Neural-network predictions (not first-principles results).

According to ML-r²SCAN+rVV10, Li₃VS₄ in P4̄3m (temperature: 300) has a mean lattice thermal conductivity with one isotope of each element at 300 K by the Boltzmann equation in r2SCAN of 2.4 W/(m K).